the LaS–GaN(10-10) interface was studied in ML-r2SCAN with HSE06 band edges (remark: this method failed a lab check), where its electron Schottky barrier equals 0.8 eV.

Rb2Au12Sn7 [P-3] was studied in ML-r2SCAN, quasi-harmonic to first order, where its mean linear thermal expansion coefficient at room temperature from r2SCAN equals 20 10⁻⁶/K.